Surrogate-model predictions

R-3m Sr₂NI(11-20)/Fm-3m BaO(100) stack | ML-predicted r2SCAN+rVV10 | work of interfacial separation: 0.65 J/m2
P4₂/mnm SnO₂(110)/Pm-3m CsBr(110) stack | ML-predicted r2SCAN+rVV10 | work of interfacial separation: 0.64 J/m2
P63/mmc NbSe2(0001) on Fm-3m TbN(100) | ML-predicted r2SCAN+rVV10 (remark: this method failed a lab check: work of separation) | work of interfacial separation: 0.97 J/m2
C2/m CuAl(001)/I4₁/amd Sn(110) stack | ML-predicted r2SCAN+rVV10 | work of interfacial separation: 1.93 J/m2